Surrogate-model predictions for possibly hypothetical materials (not calculations)

| crystal | theory | remark | estimated Tauc bandgap Eg [eV] |
|---|---|---|---|
| amorphous Hf48Y35Si17 oxide | ML-r²SCAN with HSE06's shift | a learned potential made the glass; this method failed a lab check | 5.68 |
| amorphous Si53Mg39B8 oxynitride with 50% N | ML-r²SCAN with HSE06's shift | a learned potential made the glass; this method failed a lab check | 4.88 |
| non-crystalline antimony-tellurium-selenium-sulfur (25 at.% Sb, 30 at.% Te, 28 at.% Se and 17 at.% S) | ML-r²SCAN with HSE06's shift | a learned potential made the glass; this method failed a lab check | 0.87 |
| non-crystalline W19.1La5.7Sc3.7O71.5 | ML-r²SCAN with HSE06's shift | a learned potential made the glass; this method failed a lab check | 4.33 |
| amorphous Si56Ca44 oxynitride with 37% N | ML-r²SCAN with HSE06's shift | a learned potential made the glass; this method failed a lab check | 5.02 |
| non-crystalline Bi26.8Y17.6Ca1.9O24.2N29.5 | ML-r²SCAN with HSE06's shift | a learned potential made the glass; this method failed a lab check | 2.21 |
| non-crystalline antimony-tellurium-selenium (19 at.% Sb, 22 at.% Te and 59 at.% Se) | ML-r²SCAN with HSE06's shift | a learned potential made the glass; this method failed a lab check | 0.91 |
| non-crystalline Si28.9Mg4.7Na2.5O63.8 | ML-r²SCAN with HSE06's shift | a learned potential made the glass; this method failed a lab check | 6.75 |